Please note that all values here are machine-learned estimates of the indicated method's results, not actual calculations or measurements. Some random noise has been added.

Within ML-estimated HSE06, the pairing energy (isolated neutral defects minus neutral pair, positive if bound) for CdTe containing the Na_i defect and the Mo interstitial as nearest neighbours comes to 0.9 eV.
The ML-estimated r2SCAN result for the work of separation after relaxation of the Cr(110)/rock salt-type TiN(110) boundary decorated with Si at 0.17 monolayer coverage (remark: not checked against measurements) is about 3.54 J/m².
Result for an extra Ta atom between lattice sites at the buried interface of La5Si3-covered Ge(001) (remark: an idealized interface), ML-estimated r2SCAN level, interface segregation energy (lowest-energy interface site minus semiconductor bulk site): -4.02 eV.
The ML-estimated HSE06 value of the pair stabilization energy (energy saved by combining two neutral defects into a neutral complex) for the 1NN complex of an extra Au atom between lattice sites with Sc on the Y sublattice in Y2O3 (Ia-3) is about 1.0 eV.
The bulk-to-interface transfer energy (dopant energy at the best interface site minus that in the semiconductor) obtained with ML-estimated r2SCAN for the TiCr2/Si(111) interface with an extra Cr atom between lattice sites (remark: an idealized interface) is about -2.2 eV.
Within ML-estimated HSE06, the pairwise binding energy for the Te_Se substitutional defect directly beside the N-on-Se substitution in monolayer MoSe2 (remark: all defects neutral) comes to about 1.0 eV.
Result for an interstitial Ag atom with Pt on a host lattice site as its nearest neighbour in Ge (Fd-3m), ML-estimated HSE06 level, neutral complex binding energy: 1.4 eV.
The ML-estimated r2SCAN interface segregation energy (lowest-energy interface site minus semiconductor bulk site) for the amorphous Ga0.9Al0.1O1.5/Si(001) interface with interstitial Ag (remark: an idealized interface; a learned potential made the glass) is -1.33 eV.
For the V_O defect and C on the O sublattice side by side in tetragonal SrTiO3 (remark: all defects neutral), we find the ML-estimated HSE06 pair binding energy to be 2.9 eV.
ML-estimated r2SCAN dopant segregation energy (positive if the dopant prefers the semiconductor interior to every interface site) for one C atom in an interstitial position at the plane of contact between Pt3Si and SiGe(110) (remark: an idealized interface): -1.3 eV.
Going by ML-estimated HSE06, the vacancy-dopant cluster binding energy (amount by which the neutral cluster lies below all its isolated neutral parts) for a vacancy whose nearest neighbours include one P and one Be in germanium should be 2.11 eV.
Checked the ML-estimated HSE06 neutral-pair binding energy for a defect pair in SrTiO3 with C at a site normally held by O next to a single Sc interstitial and got 3.85 eV.
For GaSb (F-43m) with the Fe interstitial sitting right next to the Pt-on-Ga substitution, ML-estimated HSE06 gives the pair stabilization energy (energy saved by combining two neutral defects into a neutral complex) as about 0.75 eV.
